a-Si0.92Sr0.08O1.02N0.6 was studied in ML-r2SCAN with HSE06's shift (remark: a learned potential made the glass; this method failed a lab check), where its estimated optical band gap (Tauc) equals 5.29 eV.

Within ML-r2SCAN+rVV10 with HSE06 band edges, Mg_Cu in BaYCuSe3 (space group Cmcm) (remark: further charges may be stable) is found to have a charge-state transition level (+1/0) referenced to the VBM of 1.73 eV.